# Output of a DFT surrogate for possibly hypothetical materials (not first-principles results)

When SrNa2 in P63/mmc, #194 is calculated with ML-r²SCAN, the largest principal plasma frequency is 3.67 eV.